Estimated by a model fitted to DFT

Compound	Functional	Remark	Work of separation [J m-2]
P63/mmc Mo2GaC(10-10) on P4/mmm NbRu(101)	estimated r2SCAN+rVV10	-	3.64
I4/mmm HfH₂(101) with a Pm3̄m LaCd(110) overlayer	estimated r2SCAN+rVV10	-	1.7
F4̄3m ZnTe(110) with an Im3̄m Cr(110) overlayer	estimated r2SCAN+rVV10	this method failed a lab check: work of separation	1.78
Pm3̄m MgPd(111) with a P6̄m2 WN(0001) overlayer	estimated r2SCAN+rVV10	-	3.87
Fm-3m LaTe(100) on P63/mmc NiSb(0001)	estimated r2SCAN+rVV10	-	2.11
Cmcm YGe₃(010) with a Fm3̄m Ag(100) overlayer	estimated r2SCAN+rVV10	-	1.99
Fm3̄m Pt(111) with a Pm3̄m LaCd(110) overlayer	estimated r2SCAN+rVV10	-	4.03
Im-3m Mo(100) on Pm-3m YZn(100)	estimated r2SCAN+rVV10	-	3.77